Neural-network predictions:

ML-DD-RSH-CAM predicts that a Li dopant on a Sr site (LiSr) in Sr2GaNbO6 (I4/m, no. 87) (remark: further charges may be stable) has a (+/0) CTL above the VBM of 1.27 eV.
ML-r²SCAN gives Mn6ZrSe8 (Fm-3m, no. 225) a shear modulus of elasticity of 32.9 GPa.
ML-HSE06 predicts that a Li dopant on a Sr site (LiSr) in SrScON (Pca21, no. 29) (remark: further charges may be stable) has a (0/−) CTL above the VBM of 0.58 eV.
ML-r²SCAN predicts that LaY7Er8S24 (P1) has a hole eff. mass of 1.21 m_0.
an ML model of the study of a defect (r²SCAN+rVV10, against HSE06's band edges) predicts that a Mg dopant on an Ir site (MgIr) in PaIrS4 (Cccm, no. 66) (remark: further charges may be stable) has an E_f(defect) at EF = (EV + EC)/2 for the most favorable chemical potentials of 0.45 eV.
ML-r²SCAN predicts that CaLa9Mg2AgW (Cmmm, no. 65) has a shear modulus of elasticity of 14.9 GPa.
ML-r²SCAN predicts that Li4Sn2RuN (Amm2, no. 38) has a shear modulus of elasticity of 34.4 GPa.
ML-r²SCAN predicts that the a-SiO2/largely disordered Al3Cu interface (remark: a learned potential made the glass) has a W_sep (unrelaxed) of 0.91 J m-2.
ML-HSE06 predicts that the (10-1) surface of CaAl4O7 (C2/c) (from the bulk band edges) has an ionization potential (IP) of 8.02 eV.
ML-r²SCAN+U predicts that Ba3CaTe3O14 (Ibam, no. 72) (at 300 K) has an isotopically pure κph of 1.52 W/m-K.
ML-r²SCAN gives the (100) surface of CuVSe (Pnma) a vacuum work function of 4.52 eV.
ML-r²SCAN+rVV10 predicts that USi6Ag2P6O28 (P1, no. 1) has a hole eff. mass of 34 m_0.
ML-r²SCAN with hybrid band edges gives a-Al0.9Y0.1O1.5 on WSe2 monolayer (remark: a learned potential made the glass; this method failed a lab check) a barrier height for electrons going from the semiconductor to the insulator of 1.49 eV.
ML-r²SCAN with HSE06 band edges predicts that a F dopant on an O site (FO) in BaWO4 (I41/a, no. 88) (in the growth that favours it most) (remark: further charges may be stable) has a formation energy (EF = Eg/2) of 0.74 eV.
ML-r²SCAN gives the (001) facet of ZrRu (P4/mmm, no. 123) a surface formation energy of 2.48 J m-2.
ML-r²SCAN gives Rh in Ru at 600 K an intergranular segregation free energy of -0.19 eV.
ML-r²SCAN predicts that TiNbC (I422, no. 97) has a K0 of 199 GPa.
ML-r²SCAN gives K7Cr2GaSe11 (Pnma, no. 62) a K0 of 17.1 GPa.
ML-r²SCAN+rVV10 gives Rb6La2ScBi3Te12 (P2/m, no. 10) a predicted Eg of 1.70 eV.
ML-r²SCAN gives a neutral Bi vacancy in Bi2ZrO5 (Pnma) (Bi-rich) a defect formation energy of 4.45 eV.
ML-r²SCAN+rVV10 gives glassy Si0.75Bi0.17Ga0.08O1.875 (remark: a learned potential made the glass) an energy of formation from the elements of -2.67 eV/atom.
an ML model of a dielectric-dependent hybrid + SOC gives a Ba0.5Pb0.5Ti0.5Ge0.5O3/BaZrO3 heterostructure, (001) orientation, at the in-plane lattice constant of BaSnO3 (remark: this method failed a lab check) a barrier height for holes going from the first layer to the second layer of 0.89 eV.
ML-PBEsol predicts that Ta9Mn3Zn6Re2C5 (R3m, no. 160) has an electron-phonon resistivity at 300 K of 93 μΩ·cm.
ML-r²SCAN with hybrid band edges gives a-Ge0.7Hf0.3O1.71N0.19 on AlGaAs2 (remark: a learned potential made the glass; this method failed a lab check) a barrier height for electrons going from the semiconductor to the insulator of 0.40 eV.
ML-r²SCAN predicts that the (01-1) surface of Na2Cu2Ge4Se11 (P-1) (from the bulk band edges) has an ionization potential (IP) of 5.47 eV.
ML-r²SCAN with hybrid band edges gives amorphous ScTaO4 on Si3Ge (remark: a learned potential made the glass; this method failed a lab check) a barrier height for electrons going from the semiconductor to the insulator of 1.24 eV.
ML-r²SCAN predicts that AcMgReO6 (P312) (temperature: 300) has an isotopically pure average lattice thermal conductivity at 300 K (r2SCAN, BTE) of 2.95 W/m-K.
an ML model of a dielectric-dependent hybrid + SOC gives BiAl0.75Y0.25O3/BiAl0.5Y0.5O3 on SrTiO3(001) (remark: this method failed a lab check) a barrier height for holes going from the first layer to the second layer of -0.04 eV.
ML-r²SCAN predicts that paired Sb-on-Ge and Ge-on-Sb antisites in Ge3SbO8 (Immm, no. 71) (charge: 0) has an antisite pair formation energy (nearby sites) of -0.18 eV.
ML-r²SCAN+rVV10 predicts that Ca4SbNTe (Cmcm, no. 63) has an average electron effective mass of 0.34 m_0.
ML-r²SCAN+rVV10 gives Pmmm KAuO2(010) covered by Pm-3m CsCl(110) (remark: this method failed a lab check) a work of interfacial separation of 0.37 J m-2.
ML-r²SCAN gives Au3Al2Si4 (P4/nmm) a predicted Eg of 0.00 eV.